Estimates for ideal, clean interfaces

surrogate r²SCAN+rVV10 gives a PdAs$_2$(111) (Pa$\bar{3}$)/Li$_3$P(10$\bar{1}$0) (P6$_3$/mmc) stack (remark: this method failed a lab check: work of separation) a work of separation of 1.37 J/m^2.
surrogate r²SCAN+rVV10 gives a Nd(0001) (P6$_3$/mmc)/WC(10$\bar{1}$0) (P$\bar{6}$m2) stack a work of separation of 3.71 J/m^2.
surrogate r²SCAN+rVV10 predicts that Pm-3m Na3OCl(110) on Cmcm TlI(001) has a work of separation of 0.73 J/m^2.
surrogate r²SCAN+rVV10 gives Fm-3m K2PdCl6(100) on I4/mmm PbF4(001) a work of separation of 0.23 J/m^2.
surrogate r²SCAN+rVV10 gives a Ga$_2$O$_3$(01$\bar{1}$2) (R$\bar{3}$c)/LaNbO$_4$(110) (C2/c) stack a work of separation of 1.29 J/m^2.
surrogate r²SCAN+rVV10 predicts that Pm-3m TmTl(111) on Fm-3m PrN(100) (remark: this method failed a lab check: work of separation) has a work of separation of 1.38 J/m^2.
surrogate r²SCAN+rVV10 predicts that P-3m1 Ta2C(0001) on P63/m Ba4Ta2O9(0001) (remark: this method failed a lab check: work of separation) has a work of separation of 0.46 J/m^2.
surrogate r²SCAN+rVV10 gives Cmcm NbB(001) on Im-3m Li(111) a work of separation of 2.32 J/m^2.
surrogate r²SCAN+rVV10 predicts that Pca21 ZrO2(110) on Pnma YAlO3(001) has a work of separation of 2.43 J/m^2.
surrogate r²SCAN+rVV10 predicts that a ScRh$_3$(100) (Pm$\bar{3}$m)/Al(110) (Fm$\bar{3}$m) stack has a work of separation of 5.44 J/m^2.
surrogate r²SCAN+rVV10 predicts that a Cu(100) (Fm$\bar{3}$m)/NaHF$_2$(01$\bar{1}$2) (R$\bar{3}$m) stack (remark: this method failed a lab check: work of separation) has a work of separation of 0.37 J/m^2.
surrogate r²SCAN+rVV10 predicts that a Ho(10$\bar{1}$0) (P6$_3$/mmc)/FePt(101) (P4/mmm) stack has a work of separation of 3.76 J/m^2.
surrogate r²SCAN+rVV10 predicts that a BiGaO$_3$(010) (Pcca)/Rb$_2$S(111) (Fm$\bar{3}$m) stack has a work of separation of 0.84 J/m^2.
surrogate r²SCAN+rVV10 predicts that the RuAl(110)–antifluorite-type Li$_2$O(111) interface (remark: this method failed a lab check: a work of adhesion's change between two substrates) has a work of separation of 0.72 J/m^2.
surrogate r²SCAN+rVV10 gives Pnma TiSi(001) on I4/mmm WSi2(001) a work of separation of 3.12 J/m^2.
surrogate r²SCAN+rVV10 gives the Cu$_3$Au(111)–Al-terminated γ-LiAlO2-type LiAlO$_2$(101) interface (remark: this method failed a lab check: a work of adhesion's change between two substrates) a work of separation of 1.15 J/m^2.
surrogate r²SCAN+rVV10 gives Mo(110) on Sc-ended ScB2(0001) (aluminium diboride structure) (remark: this method has passed no lab check, and failed one on pairs that react) a work of separation of 3.73 J/m^2.
surrogate r²SCAN+rVV10 predicts that a SnTe(100) (Fm$\bar{3}$m)/SiC$_2$N$_4$(100) (Pn$\bar{3}$m) stack has a work of separation of 0.51 J/m^2.
surrogate r²SCAN+rVV10 predicts that a NaBr(100) (Fm$\bar{3}$m)/SnF$_4$(001) (I4/mmm) stack has a work of separation of 0.27 J/m^2.
surrogate r²SCAN+rVV10 predicts that Cmcm V2B3(010) on Fm-3m HfC(100) has a work of separation of 3.82 J/m^2.
surrogate r²SCAN+rVV10 predicts that a Cu(100) (Fm$\bar{3}$m)/Ti$_8$Se$_3$(20$\bar{1}$) (C2/m) stack has a work of separation of 3.51 J/m^2.
surrogate r²SCAN+rVV10 predicts that a WB(001) (I4$_1$/amd)/BiTi$_8$O$_7$(010) (Cmmm) stack has a work of separation of 2.73 J/m^2.
surrogate r²SCAN+rVV10 gives BaPdS₂(010) with a K₂PtCl₄(201) overlayer a work of separation of 0.45 J/m^2.
surrogate r²SCAN+rVV10 predicts that an YZn(100) (Pm$\bar{3}$m)/NbN(100) (Fm$\bar{3}$m) stack has a work of separation of 2.61 J/m^2.
surrogate r²SCAN+rVV10 gives a PdGe(011) (Pnma)/PtAl(111) (P2$_1$3) stack a work of separation of 2.88 J/m^2.
surrogate r²SCAN+rVV10 gives a Ti$_2$AlN(0001) (P6$_3$/mmc)/SnSe$_2$(0001) (P$\bar{3}$m1) stack (remark: this method failed a lab check: work of separation) a work of separation of 4.04 J/m^2.
surrogate r²SCAN+rVV10 gives an AuSn(10$\bar{1}$0) (P6$_3$/mmc)/NiS(11$\bar{2}$0) (R3m) stack a work of separation of 1.26 J/m^2.
surrogate r²SCAN+rVV10 gives a LiPd(10$\bar{1}$0) (P$\bar{6}$m2)/CaHI(001) (P4/nmm) stack (remark: this method failed a lab check: work of separation) a work of separation of 0.7 J/m^2.
surrogate r²SCAN+rVV10 predicts that a ZrB$_2$(10$\bar{1}$1) (P6/mmm)/LaRu$_2$(111) (Fd$\bar{3}$m) stack has a work of separation of 3.17 J/m^2.
surrogate r²SCAN+rVV10 gives a SnTe(110) (Fm$\bar{3}$m)/CdZnTe$_2$(112) (P$\bar{4}$m2) [zincblende (110)] stack a work of separation of 0.57 J/m^2.
surrogate r²SCAN+rVV10 gives Fm-3m Cu(111) on I41/a ZrGeO4(103) (remark: this method failed a lab check: work of separation) a work of separation of 1.4 J/m^2.
surrogate r²SCAN+rVV10 predicts that a Cr$_3$C$_2$(001) (Pnma)/Ba$_3$V$_2$O$_8$(01$\bar{1}$5) (R$\bar{3}$m) stack (remark: this method failed a lab check: work of separation) has a work of separation of 1.56 J/m^2.